Estimated by a model fitted to DFT

surrogate HSE06 run on α-Al2O3, Cl on O's site next to interstitial Mn (remark: shallow levels aren't counted) finished: (+3/+2) level measured from the valence band maximum = 2.99 eV
ML-HSE06 run on HfO2 (Pca21), Mn on Hf's site next to Y on Hf's site (remark: shallow levels aren't counted) finished: energy of the 0/-1 transition above the valence band top = 1.42 eV